# Machine-learning estimates (not calculations)

Formula	Symmetry	System	Method	Result
VAg3Hg9O10	P-1	Ag migration by the vacancy mechanism, charge: 1, path: the easiest	ML-HSE06 on a learned potential's paths	migration energy barrier 0.72 eV
MgB50Ni2	P-4	-	ML-HSE06	predicted band gap 1.05 eV